Estimates for ideal, clean interfaces

{"compound": "LiTl (110) covered by Rh2P (110)", "method": "ML-r2SCAN+rVV10", "work of separation [J/m²]": 2.23}
{"compound": "Pnma NaMgF3(010) on Pnma BeAl2O4(101)", "method": "ML-r2SCAN+rVV10", "work of separation [J/m²]": 1.9}
{"compound": "P-31m Ta2N(10-10) on I4/mcm Nb5Si3(100)", "method": "ML-r2SCAN+rVV10", "work of separation [J/m²]": 4.58}
{"compound": "Cr (100) covered by LaPb3 (111)", "method": "ML-r2SCAN+rVV10", "work of separation [J/m²]": 1.78}